| Crystal | Symmetry | Case | Method | Remark | Result |
|---|---|---|---|---|---|
| NiAl(110) on Pt2Si(100) (ThH2 structure) | - | - | ML-r²SCAN+rVV10 | this method failed a lab check | adhesion work (no more than twice the surface energy of the metal) 3.20 J m⁻² |
| Ni3Fr2S4 | #69 | - | ML-r²SCAN+rVV10 | - | predicted spin-orbit-corrected direct band-gap energy 1.28 eV |
| YHf4N5 | I4/m | - | ML-r2SCAN | - | CIELAB lightness 96.8 |
| BaGeS3O12 | #161 | for T = 300 K | ML-r2SCAN | - | heat capacity at constant volume (Cv) 1.89 MJ/(m³ K) |
| Cu2SiO4 | I-42m | at 300 K | ML-r2SCAN | - | frequency at which the normalised accumulated lattice thermal conductivity reaches 50% 67.7 cm-1 |
| AgTcAl6Ca2Te | #174 | - | ML-r2SCAN | - | ρ × λ (worst axis) 47.3 ×10⁻¹⁶ Ω m² |
| LaY3Fe8Co20B8 | P-3m1 | - | ML-r2SCAN | - | maximum atomic magnetic moment μ_max 3.03 μB |
| IrPt2Au | R-3m | - | ML-r2SCAN | - | maximum atomic magnetic moment μ_max 0.40 μB |
| C8H8HgN4S2 | #43 | - | ML-r2SCAN | - | r2SCAN-calculated gap in the absence of spin-orbit effects 3.04 eV |
| In2Si | #44 | - | ML-r2SCAN | - | reflectance at the dip 67.7 % |
| AuI3 | #148 | - | ML-r²SCAN+rVV10 | - | predicted volume deformation potential of the minimum direct band gap 1.20 eV |
| Zn2AgCu5 | #38 | - | ML-r2SCAN | - | hyperbolic bandwidth 0.000 eV |
| PdCrO4 | Cmcm | - | ML-r²SCAN shifted to the HSE06 gap | - | refractive index along the c axis at 589 nm 3.33 |
| CuGeB2O6 | #148 | - | ML-HSE06 | - | net magnetization 0.068 T |
| Ca4Mo7Sn6 | Im-3m | - | ML-r2SCAN | - | absorptance averaged over the solar spectrum in the opaque limit 46.2 % |
| HgIn2Te4 | I-4 | - | ML-r²SCAN+rVV10 | - | vibrational Helmholtz energy A_vib at 1000 K -550 meV/atom |
| PbV2Ti | #131 | - | ML-r2SCAN | - | E_coh with spin-orbit coupling 4.05 eV per atom |
| ZnBa3N | #221 | - | ML-r2SCAN | - | cell volume per atom 33.5 Å³ per atom |
| La2Ru5MoNb2 | #127 | - | ML-r2SCAN | - | volume-normalised absorption cross-section of a small spherical particle in water over 400–700 nm 8.52 μm²/μm³ |
| Sc(ClO4)2(OH)·H2O | P21/c | - | ML-r²SCAN+rVV10 shifted to the HSE06 gap | - | νd 65 |
| Ta3Na2K6CsTe12 | #136 | - | ML-r²SCAN + SOC | - | energy separation of the spin-split valence bands 0.00 meV |
| amorphous Ti52W44Co4 | - | - | ML-r2SCAN | a learned potential made the glass | mean coordination number 12.7 |
| AuRh2Ru2Bi6AgTh6 | #12 | - | ML-r2SCAN | - | imaginary part of the interband dielectric function at 3 eV 18.7 |
| Sc8O3Ni5 | #166 | - | ML-r2SCAN | - | absorptance averaged over the solar spectrum in the opaque limit 48.4 % |